Output of a DFT surrogate for possibly hypothetical materials (not first-principles results)

LaScO₃/SrZr₀.₂₅Ti₀.₇₅O₃ heterojunction, coherently strained to (001)-oriented KNb₀.₇₅Sb₀.₂₅O₃
functional: an ML model of a dielectric-dependent hybrid + SOC
remark: this method failed a lab check
Ev(LaScO₃) - Ev(SrZr₀.₂₅Ti₀.₇₅O₃): 0.0 eV

Ba0.5Ca0.5HfO3/SrSn0.5Ti0.5O3 on LaScO3(001)
functional: an ML model of a dielectric-dependent hybrid + SOC
remark: this method failed a lab check
Ev(Ba₀.₅Ca₀.₅HfO₃) - Ev(SrSn₀.₅Ti₀.₅O₃): -0.2 eV

KNb₀.₇₅Sb₀.₂₅O₃/KTa₀.₅Nb₀.₅O₃ heterojunction, coherently strained to (001)-oriented KNb₀.₇₅Sb₀.₂₅O₃
functional: an ML model of a dielectric-dependent hybrid + SOC
remark: this method failed a lab check
Ev(KNb₀.₇₅Sb₀.₂₅O₃) - Ev(KTa₀.₅Nb₀.₅O₃): -0.1 eV

β-Al₁.₂₅In₀.₅Ga₀.₂₅O₃/β-Al₁.₂₅Ga₀.₇₅O₃ heterojunction, coherently strained to (010)-oriented β-In₀.₂₅Ga₁.₇₅O₃
functional: an ML model of a dielectric-dependent hybrid + SOC
remark: this method failed a lab check
Ev(β-Al₁.₂₅In₀.₅Ga₀.₂₅O₃) - Ev(β-Al₁.₂₅Ga₀.₇₅O₃): -0.1 eV

YScO₃/SrHfO₃ heterojunction, coherently strained to (001)-oriented SrTiO₃
functional: an ML model of a dielectric-dependent hybrid + SOC
remark: this method failed a lab check
Ev(YScO₃) - Ev(SrHfO₃): 0.5 eV

LaYO₃/BiIn₀.₅Y₀.₅O₃ heterojunction, coherently strained to (001)-oriented PrScO₃
functional: an ML model of a dielectric-dependent hybrid + SOC
remark: this method failed a lab check
Ev(LaYO₃) - Ev(BiIn₀.₅Y₀.₅O₃): -0.9 eV

β-Al₀.₅In₀.₂₅Ga₁.₂₅O₃/β-Al₀.₅Ga₁.₅O₃ heterojunction, coherently strained to (−201)-oriented β-Al₁.₅Ga₀.₅O₃
functional: an ML model of a dielectric-dependent hybrid + SOC
remark: this method failed a lab check
Ev(β-Al₀.₅In₀.₂₅Ga₁.₂₅O₃) - Ev(β-Al₀.₅Ga₁.₅O₃): 0.3 eV

La₀.₅Bi₀.₅InO₃/PbZrO₃ heterojunction, coherently strained to (001)-oriented LaIn₀.₅Lu₀.₅O₃
functional: an ML model of a dielectric-dependent hybrid + SOC
remark: this method failed a lab check
Ev(La₀.₅Bi₀.₅InO₃) - Ev(PbZrO₃): -0.2 eV

LaInO3/Sr0.5Ca0.5ZrO3 on KNbO3(001)
functional: an ML model of a dielectric-dependent hybrid + SOC
remark: this method failed a lab check
Ev(LaInO₃) - Ev(Sr₀.₅Ca₀.₅ZrO₃): 0.8 eV

β-Al₁.₅In₀.₅O₃/β-AlIn₀.₂₅Ga₀.₇₅O₃ heterojunction, coherently strained to (−201)-oriented β-Al₀.₅In₀.₂₅Ga₁.₂₅O₃
functional: an ML model of a dielectric-dependent hybrid + SOC
remark: this method failed a lab check
Ev(β-Al₁.₅In₀.₅O₃) - Ev(β-AlIn₀.₂₅Ga₀.₇₅O₃): 0.0 eV

β-Al₀.₅Ga₁.₅O₃/β-Al₁.₂₅In₀.₅Ga₀.₂₅O₃ heterojunction, coherently strained to (−201)-oriented β-AlIn₀.₅Ga₀.₅O₃
functional: an ML model of a dielectric-dependent hybrid + SOC
remark: this method failed a lab check
Ev(β-Al₀.₅Ga₁.₅O₃) - Ev(β-Al₁.₂₅In₀.₅Ga₀.₂₅O₃): 0.0 eV

La0.5Bi0.5Al0.5Sc0.5O3/PbZrO3 on SrTiO3(001)
functional: an ML model of a dielectric-dependent hybrid + SOC
remark: this method failed a lab check
Ev(La₀.₅Bi₀.₅Al₀.₅Sc₀.₅O₃) - Ev(PbZrO₃): -0.3 eV